Estimates for ideal, clean interfaces

According to ML-estimated r2SCAN+rVV10, tetragonal Nb5Se4(100) deposited on rock-salt NdTe(100) has a work of separation of 0.52 J/m².
According to ML-estimated r2SCAN+rVV10, NaCl-type ThGe(100) deposited on TaN(10-10) (P-6m2) has a work of separation of 1.75 J/m².
According to ML-estimated r2SCAN+rVV10, marcasite-type CuSe2(001) deposited on tetragonal CsN3(101) (remark: this method failed a lab check: work of separation) has a work of separation of 0.43 J/m².
At the ML-estimated r2SCAN+rVV10 level, cubic YH2(111) deposited on antifluorite Li2O(111) (remark: this method failed a lab check: work of separation) shows a work of separation of 0.34 J/m².
According to ML-estimated r2SCAN+rVV10, tetragonal CuAlSe2(110) deposited on tetragonal AlGaAs2(100) [zincblende (110)] has a work of separation of 1.54 J/m².
At the ML-estimated r2SCAN+rVV10 level, P63/mmc Os(0001) on P63/mcm Sc5Si3(0001) shows a work of separation of 3.79 J/m².
At the ML-estimated r2SCAN+rVV10 level, orthorhombic PtSi(101) deposited on hexagonal ScTe(10-10) shows a work of separation of 1.26 J/m².
At the ML-estimated r2SCAN+rVV10 level, hexagonal CaAgP(10-10) deposited on hexagonal CaAgAs(10-10) shows a work of separation of 2.51 J/m².
According to ML-estimated r2SCAN+rVV10, Pm-3n W(111) on Fm-3m YH2(111) has a work of separation of 3.17 J/m².
According to ML-estimated r2SCAN+rVV10, a Re(0001) coating on MoB2(10−14) (remark: this method has passed no lab check, and failed one on pairs that react) has a work of separation of 4.42 J/m².
According to ML-estimated r2SCAN+rVV10, cubic LaTe(100) deposited on orthorhombic KAs(001) (remark: this method failed a lab check: work of separation) has a work of separation of 0.42 J/m².
At the ML-estimated r2SCAN+rVV10 level, α-Ga(001) deposited on zinc-blende AlSb(111)B (remark: this method failed a lab check: work of separation) shows a work of separation of 1.31 J/m².
According to ML-estimated r2SCAN+rVV10, orthorhombic NbB(010) deposited on orthorhombic Ag2BaSnSe4(001) (remark: this method failed a lab check: work of separation) has a work of separation of 2.47 J/m².
According to ML-estimated r2SCAN+rVV10, tetragonal WSi2(001) deposited on perovskite YScO3(001) (remark: this method failed a lab check: work of separation) has a work of separation of 2.22 J/m².
According to ML-estimated r2SCAN+rVV10, cubic TiW(110) [bcc (110)] deposited on orthorhombic Ir2Si(001) has a work of separation of 4.93 J/m².
At the ML-estimated r2SCAN+rVV10 level, monoclinic Pt3Si(110) deposited on cubic HfO2(111) (remark: this method failed a lab check: work of separation) shows a work of separation of 1.03 J/m².
At the ML-estimated r2SCAN+rVV10 level, hexagonal NbB2(11-20) deposited on rhombohedral RbPrSe2(10-11) (remark: this method failed a lab check: work of separation) shows a work of separation of 0.8 J/m².
According to ML-estimated r2SCAN+rVV10, hexagonal WB2(0001) deposited on orthorhombic ZrTe5(010) has a work of separation of 1.98 J/m².
At the ML-estimated r2SCAN+rVV10 level, cubic TmAu(110) deposited on trigonal Sc2C(0001) shows a work of separation of 2.32 J/m².
At the ML-estimated r2SCAN+rVV10 level, tetragonal MnPd(001) deposited on cubic DyH2(110) shows a work of separation of 1.99 J/m².
According to ML-estimated r2SCAN+rVV10, I-42d SiO2(100) on I4/mmm Ca4Sb2O(001) has a work of separation of 1.3 J/m².
According to ML-estimated r2SCAN+rVV10, 1T'-MoTe2(001) deposited on orthorhombic Cu2GeTe3(101) has a work of separation of 0.47 J/m².
At the ML-estimated r2SCAN+rVV10 level, Pnma CaSnO3(001) on Fd-3m Si(110) shows a work of separation of 2.67 J/m².
According to ML-estimated r2SCAN+rVV10, fcc Au(100) deposited on fcc Pt(100) has a work of separation of 3.37 J/m².